Surrogate-model predictions

Formula, Method, Remark, Result
ZrO2 (001) (baddeleyite type)/RuAl (110) interface, ML-predicted r2SCAN+rVV10, this method failed a lab check: a work of adhesion's change between two substrates, work of separation (WoS) 1.81 J m⁻²
CsPbBr3 (010) (Pnma)/AlAs (100) (F-43m) interface, ML-predicted r2SCAN+rVV10, -, work of interfacial separation 0.91 J m⁻²
P4/mcc NbTe4(100) on C2/m HgCdO2(100), ML-predicted r2SCAN+rVV10, this method failed a lab check: work of separation, work of interfacial separation 0.52 J m⁻²
Pt2Si (101) (I4/mmm)/ErMg (111) (Pm-3m) interface, ML-predicted r2SCAN+rVV10, -, work of interfacial separation 3.58 J m⁻²